Ti2Zn2SrO7 in P212121, calculated at 300 K; ML-DFT-r2SCAN; lattice contribution to thermal conductivity in the isotopically pure limit 2.18 W m⁻¹ K⁻¹
Ag2LiSbS4 in P4/mnc, calculated at 300 K; ML-DFT-r2SCAN; lattice contribution to thermal conductivity in the isotopically pure limit 0.68 W m⁻¹ K⁻¹
Ba8SbAsP2I4 in P-4; ML-r2SCAN+rVV10; average lattice thermal conductivity κ_L at 300 K without isotope scattering (Boltzmann transport equation, r2SCAN) 1.06 W m⁻¹ K⁻¹
LiCa4AlAs4 in P21; ML-DFT-r2SCAN; average lattice thermal conductivity κ_L at 300 K without isotope scattering (Boltzmann transport equation, r2SCAN) 1.96 W m⁻¹ K⁻¹